Rough figures, taken from calculations and perturbed at random

With approximate HSE06, we obtain for the F_O-N_O complex in polar orthorhombic HfO2 a binding energy (positive if they attract) (F_O(+1) + N_O(+1) → F_O–N_O(+2)) of -0.17 eV. Calculations on a single N interstitial adjacent to Al occupying one Ga site in wurtzite GaN with approximate HSE06 yield a binding energy of the complex formed via Al_Ga(0) + N_i(0) → Al_Ga–N_i(0) of 0.11 eV.